Properties predicted by machine learning for real and hypothetical materials (not calculations)

According to ML-DFT-r2SCAN, Ru2Zn2P (space group P4/mbm, tetragonal) has a ħω_p of 3.9 eV.
At the ML-DFT-r2SCAN level, Pd6Au2Zn (space group C2/m) shows a ħω_p of 4.3 eV.
At the ML-DFT-r2SCAN level, ZnCr2NiPd12Ru2 (space group R3m, rhombohedral) shows a ħω_p of 3.1 eV.
According to ML-DFT-r2SCAN, Ga3GeO6 (space group Ia-3, cubic) has a ħω_p of 3.0 eV.
According to ML-DFT-r2SCAN, Y4NPS2 (space group P2/m, monoclinic) has a ħω_p of 4.0 eV.
According to ML-r²SCAN, from the Fermi surface, NiZn2 (space group Immm, orthorhombic) has an average plasma frequency of 6.6 eV.
According to ML-DFT-r2SCAN, SrLa3Zn4 (space group P4/mmm, tetragonal) has a ħω_p of 3.5 eV.
According to ML-DFT-r2SCAN, Li2Zn2F7 (space group Fd-3m, cubic) has a ħω_p of 1.2 eV.
According to ML-DFT-r2SCAN, CaCoTa4 (space group Cmcm) has a ħω_p of 3.1 eV.
According to ML-DFT-r2SCAN, Ru3Cu (space group R3m, rhombohedral) has a ħω_p of 6.3 eV.
At the ML-DFT-r2SCAN level, Al8AgRh2Au6O2 (space group P2_1/m, monoclinic) shows a ħω_p of 4.0 eV.
According to ML-DFT-r2SCAN, La2YCu2Ga2 (space group R-3m) has a ħω_p of 3.0 eV.